Q: What does ML-r2SCAN+rVV10 give for the MnPS₃ (001)/TmN (100) interface (remark: this method failed a lab check)?
A: The work of separation is 0.50 J/m².

Task: estimate the ML-r2SCAN+rVV10 result for P4/mmm CoPt(001) on P42/mnm RuO2(100) (remark: this method failed a lab check).
Answer: work of separation 3.34 J/m²

Task: estimate the ML-r2SCAN+rVV10 result for the Nb (110)/CuGaSe₂ (110) interface (remark: this method failed a lab check).
Answer: work of separation 2.49 J/m²

Q: What does ML-r2SCAN+rVV10 give for the Li₂Se (111)/SrMg₂As₂ (0001) interface (remark: this method failed a lab check)?
A: The work of separation is 0.72 J/m².

Q: What does ML-r2SCAN+rVV10 give for the MgSiN₂ (100)/RbDyO₂ (0001) interface (remark: this method failed a lab check)?
A: The work of separation is 0.26 J/m².

Q: What does ML-r2SCAN+rVV10 give for the V₂GaC (0001)/Co₂Al₉ (101) interface, fit 2 (remark: this method failed a lab check)?
A: The work of separation is 4.23 J/m².

Q: What does ML-r2SCAN+rVV10 give for the Bi₂Te₂S (0001)/Ge (110) interface (remark: this method failed a lab check)?
A: The work of separation is 0.44 J/m².

Q: What does ML-r2SCAN+rVV10 give for the TbZn (100)/Au (111) interface (remark: this method failed a lab check)?
A: The work of separation is 3.44 J/m².

Task: estimate the ML-r2SCAN+rVV10 result for P6/mmm YCu5(0001) on Fm-3m Li2S(111) (remark: this method failed a lab check).
Answer: work of separation 0.72 J/m²

Task: estimate the ML-r2SCAN+rVV10 result for the TbN (100)/Bi₄Si₃O₁₂ (110) interface (remark: this method failed a lab check).
Answer: work of separation 1.09 J/m²

Task: estimate the ML-r2SCAN+rVV10 result for the Li₂S (110)/CaSe (100) interface (remark: this method failed a lab check).
Answer: work of separation 0.53 J/m²

Task: estimate the ML-r2SCAN+rVV10 result for Fm-3m LuS(100) on P-3m1 CaI2(0001) (remark: this method failed a lab check).
Answer: work of separation 0.29 J/m²